ML-DFT-r2SCAN gives Ba<sub>2</sub>IrAl<sub>4</sub>Cr<sub>3</sub> [P-4m2, tetragonal] a minimum principal-axis bare plasma energy ħω_p,min of 1.26 eV. ML-DFT-r2SCAN gives MgTaAu6 [I4/mmm] a minimum principal-axis bare plasma energy ħω_p,min of 3.93 eV. ML-DFT-r2SCAN predicts that Li<sub>2</sub>Ag<sub>5</sub>Cd [Pbam, orthorhombic] has a minimum principal-axis bare plasma energy ħω_p,min of 6.96 eV. ML-r2SCAN+rVV10 gives SrTaTe4 [P-3m1] a minimum principal-axis bare plasma energy ħω_p,min of 1.33 eV.